Surrogate-model predictions

ML-predicted r2SCAN+rVV10 predicts that ThIr5(10-10) on TiSe(10-10) has a work of separation of 3.05 J/m2.
ML-predicted r2SCAN+rVV10 predicts that TiW(110) [bcc (110)] on BP(111)B (remark: this method failed a lab check: work of separation) has a work of separation of 3.34 J/m2.
ML-predicted r2SCAN+rVV10 gives Pm-3m LaPd3(111) on Pnma PtGe(011) a work of separation of 2.41 J/m2.
ML-predicted r2SCAN+rVV10 predicts that ThTe(111) on Ge(111) (remark: this method failed a lab check: work of separation) has a work of separation of 2.53 J/m2.
ML-predicted r2SCAN+rVV10 gives Mo2B(001) on ZnIn2Te4(100) (remark: this method failed a lab check: work of separation) a work of separation of 2.06 J/m2.
ML-predicted r2SCAN+rVV10 gives P-3m1 Sm2O2Se(01-11) on Pnma GeSe(100) a work of separation of 0.34 J/m2.
ML-predicted r2SCAN+rVV10 gives Pb(100) on BaSnF6(11-20) (remark: this method failed a lab check: work of separation) a work of separation of 0.32 J/m2.
ML-predicted r2SCAN+rVV10 gives NiSi2(111) on LiZn(111) a work of separation of 1.7 J/m2.